Machine-learning estimates for possibly hypothetical materials (not first-principles results)

ML-r2SCAN with HSE06 band edges gives Ti2Cu3 on AlN(10-10) (remark: this method failed a lab check) an electron injection barrier of 2.4 eV.